Surrogate-model predictions

formula, functional, work of separation [J/m²]
1T-PdTe2(0001) with a tetragonal Mo5Si3(100) overlayer, ML-estimated r2SCAN+rVV10, 2.44
orthorhombic ThS2(100) with a cubic InP(100) overlayer, ML-estimated r2SCAN+rVV10, 1.24